interface of AlxGa1−xSb (x = 0.3125) with In0.6875Ga0.3125As0.5Sb0.5 on a (001) GaSb substrate | ML-HSE06+SOC (remark: this method failed a lab check) | ΔEv (Al0.3125Ga0.6875Sb relative to In0.6875Ga0.3125As0.5Sb0.5): 0.07 eV
interface of Si with In0.4375Al0.5625As0.1875P0.8125 on a (110) Ge substrate | ML-HSE06+SOC (remark: this method failed a lab check) | ΔEv (Si relative to In0.4375Al0.5625As0.1875P0.8125): 0.51 eV
interface of In0.25Ga0.75As0.1875Sb0.8125 with GaAs1−xSbx (x = 0.25) on a (110) GaAs substrate | ML-HSE06+SOC (remark: this method failed a lab check) | ΔEv (In0.25Ga0.75As0.1875Sb0.8125 relative to GaAs0.75Sb0.25): 0.72 eV
In0.125Ga0.875Sb/In0.5Al0.5As on InAs(001) | ML-HSE06+SOC (remark: this method failed a lab check) | ΔEv (In0.125Ga0.875Sb relative to In0.5Al0.5As): 0.80 eV
interface of AlxGa1−xAs (x = 0.6875) with ZnTe on a (001) In0.625Ga0.375P substrate | ML-HSE06+SOC (remark: this method failed a lab check) | ΔEv (Al0.6875Ga0.3125As relative to ZnTe): -0.58 eV
interface of Mg0.125Cd0.125Zn0.75O with GaN on a (0001) Al0.1875Ga0.8125N substrate | ML-HSE06+SOC (remark: this method failed a lab check) | ΔEv (Mg0.125Cd0.125Zn0.75O relative to GaN): 0.06 eV
AlAs0.6875P0.3125/In0.25Al0.375Ga0.375As0.375P0.625 on GaAs(110) | ML-HSE06+SOC (remark: this method failed a lab check) | ΔEv (AlAs0.6875P0.3125 relative to In0.25Al0.375Ga0.375As0.375P0.625): -0.20 eV
interface of Ge with InxAl1−xP (x = 0.375) on a (001) AlAs substrate | ML-HSE06+SOC (remark: this method failed a lab check) | ΔEv (Ge relative to In0.375Al0.625P): 1.36 eV